Rough figures, taken from calculations and perturbed at random

approximate HSE06 gives a nearest-neighbor pair of a copper interstitial and scandium in place of one hafnium atom in monoclinic HfO2 a binding energy of the neutral pair of 5.25 eV.
approximate HSE06 gives the 1NN complex of Ge at a site normally held by Si with substitutional B on the Si site in 4H-SiC a binding energy (positive if they attract) (B_Si(-1) + Ge_Si(0) → B_Si–Ge_Si(-1)) of 0.01 eV.
approximate HSE06 predicts that nitrogen at an oxygen site beside calcium on the zirconium site in monoclinic ZrO2 in P21/c (remark: the host may rearrange around Ca_Zr–N_O(0); the host may rearrange around Ca_Zr(0)) has a charge-neutral pair binding energy of 3.46 eV.
approximate HSE06 gives interstitial H immediately neighbouring one H atom in an interstitial position in rutile GeO2 a Fermi-level-dependent binding energy at mid-gap of -0.61 eV.